ML estimates for real and hypothetical materials (not calculations)

monolayer GaTe on Sb(01-12) by ML-r2SCAN+rVV10 with HSE06 band edges (remark: this method failed a lab check) -> electron Schottky barrier 0.65 eV